Cd$_{2}$SrO$_{3}$(011) surface (space group No. 71) by ML-DFT (PBEsol) => γ$_{surf}$ 0.9 J/m^2
ordered CdTe$_{0.25}$Se$_{0.75}$ (space group No. 215), Cl on the Te site ($\mathrm{Cl_{Te}}$) by ML-DD-RSH-CAM (remark: further charges may be stable) => (+1/0) CTL above the VBM 1.8 eV